Ir2Te5 (P-1), diffusion of interstitial iridium, path: the easiest / ML-r²SCAN on a learned potential's paths / Em 1.43 eV
SrPbO3 (C2/c), O migration by the vacancy mechanism, path: the easiest / ML-r²SCAN on a learned potential's paths / Em 0.62 eV
InPt5Se (P4/mmm), migration of the selenium vacancy, path: the easiest / ML-r²SCAN on a learned potential's paths / Em 2.25 eV
IrInLi2S4 (R-3m), migration of the lithium vacancy, ion charge: 1, path: the easiest / ML-HSE06 on a learned potential's paths / Em 0.64 eV
NbTi2Zr (Fm-3m), migration of the niobium vacancy, path: the easiest / ML-r²SCAN on a learned potential's paths / Em 0.67 eV
LaLi6As3 (P2/c), migration of the lanthanum vacancy, ion charge: 1, path: the easiest / ML-r²SCAN on a learned potential's paths / Em 1.72 eV
La2MgMnO6 (R-3), Mg migration by the vacancy mechanism, charge: 2, path: the easiest / ML-r²SCAN+U on a learned potential's paths / Em 3.04 eV
PaO2Cl (Cmcm), migration of the oxygen vacancy, ion charge: -2, path: the easiest / ML-r²SCAN on a learned potential's paths / Em 0.69 eV
NiCoGa2In2Sc2 (I-42d), migration of the cobalt vacancy, path: the easiest / ML-r²SCAN on a learned potential's paths / Em 1.81 eV
divanadium pentoxide (C2/m), migration of the oxygen vacancy, ion charge: -2, path: the easiest / ML-HSE06 on a learned potential's paths / Em 0.68 eV
PrGaO3 (Pnma), O migration by the vacancy mechanism, charge: -2, path: the easiest / ML-HSE06 on a learned potential's paths / Em 0.43 eV
Ag3Ga4Y4Sm5 (R-3m), migration of the gallium vacancy, path: the easiest / ML-r²SCAN on a learned potential's paths / Em 1.72 eV
KHf2SbSe6 (P-31m), Sb migration by the vacancy mechanism, charge: 2, path: the easiest / ML-HSE06 on a learned potential's paths / Em 1.36 eV
tin monocarbide (P2_1/m), diffusion of interstitial carbon, path: the easiest / ML-r²SCAN on a learned potential's paths / Em 1.10 eV
ScSbTe3 (P2/m), Sc migration by the vacancy mechanism, charge: 3, path: the easiest / ML-HSE06 on a learned potential's paths / Em 1.41 eV
CrVO4 (Pnc2), Cr migration by the vacancy mechanism, charge: 3, path: the easiest / ML-HSE06 on a learned potential's paths / Em 2.56 eV